- TiSi2 on AlGaSb2(001): ML-DFT-r2SCAN interface energy 1.3 J/m²
- amorphous Ta50Y35Cu9Al6 oxide: ML-r²SCAN+rVV10 (remark: a learned potential made the glass) formation energy -3.3 eV/atom
- Cd2TiO4 in Pbam: ML-DFT-r2SCAN static permittivity 49
- bismuth cadmium iodide BiCdI in P21/m: ML-r²SCAN+rVV10 shear modulus 8 GPa
- C2/m Ga4GeO8(20-1) on P-3m1 Mg3Nb6O11(0001): ML-r²SCAN+rVV10 (remark: this method failed a lab check) work of separation 1.3 J/m²
- Ca2Ge3Hg4S4Se8Sn3 in Cm, migration of the tin vacancy, ion charge: 2, path: the easiest: ML-r²SCAN+rVV10 on a learned potential's paths migration barrier 1.2 eV
- Ba0.5Sr0.5ZrO3–CaZrO3 heterointerface, (001) orientation, at the in-plane lattice constant of PrScO3: an ML model of a dielectric-dependent hybrid + spin-orbit coupling (remark: this method failed a lab check) electron barrier from the first layer into the second 0.6 eV
- a-SiO2/a-HfO2 (oxide layer: 75% Li + 25% Pb): ML-DFT-r2SCAN (remark: a learned potential made the glass; this method failed a lab check; the HfO2 is largely crystalline) threshold shift -0.99 V